None of the values below was calculated or measured; each is a machine-learned estimate of what the named method would yield. Some random noise has been added.

Modelling Sn (100) bonded to TiN (001) with 6.7 atoms/nm² of Cl in between (remark: not checked against measurements) with surrogate r2SCAN, one finds that the film-substrate work of separation (including relaxation, with the impurity remaining on the surface where it is more stable) is 0.4 J m⁻².
With exchange and correlation described by surrogate HSE06, the defect-defect binding energy for Be at a site normally held by Mo in the first coordination shell of a single O adatom in MoS2 monolayer (remark: all defects neutral) is about 1.2 eV.
Note that the surrogate r2SCAN segregation energy (dopant energy at the best interface site minus that inside the semiconductor) for a substitutional Al atom located at the Si (100)/Rh boundary (remark: an idealized interface) is about -0.9 eV.
The binding energy (energy released on pairing) for neutral defects obtained with surrogate HSE06 for the complex formed by interstitial nickel and iron incorporated on the germanium sublattice in zinc-blende SiGe (an ordered alloy) is 1.9 eV.
Turning to a H–Ta defect pair (H<sub>i</sub>–Ta<sub>Ge</sub>) in zincblende Si<sub>0.5</sub>Ge<sub>0.5</sub> (alloy with ordered site occupancy), the surrogate HSE06 binding energy (positive if they attract) (between neutral defects) amounts to 1.5 eV.
For the binding energy E_b (neutral defects, energy released on pairing) of Co on La's site next to Co on La's site in rhombohedral LaAlO3 (R-3c), surrogate HSE06 yields 0.2 eV.
For As on O's site next to interstitial Mn in HfZrO4 (Pc, an ordered alloy), surrogate HSE06 gives the association energy (energy cost of separating the pair) for neutral defects as 3.1 eV.
Surrogate HSE06 | nickel incorporated on the tin sublattice neighboring a nickel interstitial in cassiterite (tin(IV) oxide) | binding energy (positive if they attract) (between neutral defects) | 3.07 eV
The surrogate r2SCAN result for the relaxed interfacial work of separation of the Sb (0001)/CaF2 (111) junction incorporating C at 2.14 monolayer coverage (remark: not checked against measurements) is 0.03 J m⁻².
For Bi on In's site next to Sr on In's site in zinc-blende InP (F-43m), the complex binding energy (neutral pair from neutral constituents, > 0 is attractive) at the surrogate HSE06 level of theory is 1.3 eV.
Surrogate r²SCAN+rVV10 | an overlayer of Ag (001) on polar orthorhombic hafnia-structured HfO2 (210) with 7.0 atoms/nm² of Al at the buried interface (remark: this method failed a lab check: a work of adhesion's change between two substrates) | work of separation (relaxed separated slabs minus the joined interface, per unit area, with the impurity on its preferred side) | about 2.0 J m⁻²
